ML estimates for possibly hypothetical materials (not simulated directly)

Ni2CuSe3 [P-3m1], neutral copper vacancy, copper-rich environment
functional: ML-r²SCAN+rVV10
defect formation energy: 0.5 eV

cubic Mg2Sn (110) on top of tetragonal CuInS2 (101)
functional: ML-r²SCAN+rVV10
remark: this method failed a lab check
separation work: 1.1 J/m²

ZnCa2AsN [C2/m]
functional: ML-DFT-HSE06
predicted Eg: 1.3 eV

HfMnCu2S4 [Cc], chlorine-for-sulfur substitution
functional: ML-r²SCAN+rVV10 with HSE06 band edges
remark: further charges may be stable
ε(0/-) − Ev: 2.1 eV